Estimates, from a fitted model

Each compound, then its ML-estimated band gap [eV]
K₃P₂F₁₃ = 9.88
Ge₀.₉₂Hf₀.₀₈Bi₃SbTe₇ = 0.24
BeHg₂ZnSe₄ = 1.33
EuBiW₂O₈.₈₂Se₀.₁₈ = 3.43
CeClO₀.₃S₀.₇ = 2.44
monoclinic K₂CoZr₂S₆ (P2₁/c, #14) = 1.36
CsTe₂Se₀.₁O₅.₉ = 1.71
Mg₂BiNbO₆ = 3.14